However they are worded, all statements below give machine-learned estimates of the named method's results, not calculations or measurements. Some random noise has been added.

The table lists the ML-predicted r2SCAN interfacial dopant segregation energy for a single Pd interstitial sitting between the TiSi film and the SiGe(110) surface (remark: an idealized interface) as -1.8 eV.
ML-predicted r2SCAN puts the dopant segregation energy (best interface site relative to the semiconductor interior, negative if the interface is preferred) for H at an interstitial site at the RhO2/SiGe(100) interface (remark: an idealized interface) at -1.46 eV.
ML-predicted r2SCAN puts the interfacial dopant segregation energy for S at a site normally held by Ge at the plane of contact between Yb3Si5 and Ge(100) (remark: an idealized interface) at -2.4 eV.
Checked the ML-predicted r2SCAN interfacial dopant segregation energy for the Au interstitial at the boundary between SiGe(100) and a film of Os (remark: an idealized interface) and got about -2.56 eV.
